# A fitted model's guesses for materials that may not exist (not first-principles results)

PtSi(100) (Pnma) grown on GaAs(100) (F-43m) by ML-r²SCAN+rVV10 (remark: this method failed a lab check) -> work of separation (WoS) 2.05 J m-2
amorphous S96Ti4 oxynitride with 24% N by ML-r2SCAN (remark: a learned potential made the glass) -> per-atom formation energy -1.62 eV/atom
amorphous Ga0.8Sn0.2O1.16N0.29 on GaN by ML-r²SCAN with hybrid band edges (remark: a learned potential made the glass; this method failed a lab check) -> CBO (Ga0.8Sn0.2O1.16N0.29 relative to GaN) -0.49 eV
Zr5Si4N12 (space group P321, trigonal) by ML-HSE06 -> high-frequency dielectric constant ε_∞ 6.65
Si4ON5H (space group Cm, monoclinic), nitrogen-site vacancy (VN) by ML-r²SCAN with HSE06 band edges (remark: further charges may be stable) -> (1+/0) level relative to the valence band maximum 3.21 eV
CuLaCa2Se4 (space group Cmcm, orthorhombic), fluorine on the selenium site (FSe), growth conditions giving the lowest defect formation energy by ML-r²SCAN+rVV10 with HSE06 band edges (remark: further charges may be stable) -> formation energy with the Fermi level at midgap 1.52 eV
KRb2AsS4 (space group C222, orthorhombic) by ML-r²SCAN+rVV10 -> hole eff. mass 2.32 m₀
RhSb4 (space group C2/m) by ML-r2SCAN -> formation energy -0.24 eV/atom
TiC(100) (Fm-3m)/Ga2O3(0001) (R-3c) interface by ML-r²SCAN+rVV10 with HSE06 band edges (remark: this method failed a lab check) -> Schottky barrier Φ_n 1.55 eV
RhLiRb2H6 (space group P-3m1, trigonal), lithium-site vacancy (VLi), growth conditions giving the lowest defect formation energy by ML-r²SCAN+rVV10 with HSE06 band edges (remark: further charges may be stable) -> formation energy with the Fermi level at midgap 1.34 eV
(101) Ga2FeSeS3 surface (space group P1, triclinic) by ML-r²SCAN+rVV10 -> ionisation energy 5.36 eV
amorphous Zr0.54N0.25P0.21 by ML-r2SCAN (remark: a learned potential made the glass; the modulus is about 15% above a fully relaxed glass's) -> Young's modulus of elasticity 157 GPa